Estimated by a model fitted to DFT

Task: estimate the ML-HSE06 result for the B interstitial carrying total charge -1 in ZrO2 (monoclinic).
Answer: migration enthalpy 1.64 eV

Task: estimate the ML-r2SCAN result for interstitial In diffusion in HfO2 (Pca21) (polar orthorhombic, charge +3).
Answer: migration enthalpy 2.06 eV